Properties predicted by machine learning (not calculations):

SrNiCoF6 (P-31c); ML-r²SCAN+U+rVV10; lattice vibrational free energy at 50 K: 47 meV per atom